hexagonal TiSe(10-10) on a tetragonal HfH2(101) substrate was studied in ML-r2SCAN+rVV10 (remark: this method failed a lab check), where its work of separation W_sep equals 1.4 J/m2.
Within ML-r2SCAN+rVV10, C2/m TaAs2(20-1) on Fm-3m BaO(100) (remark: this method failed a lab check) is found to have a work of separation W_sep of 0.7 J/m2.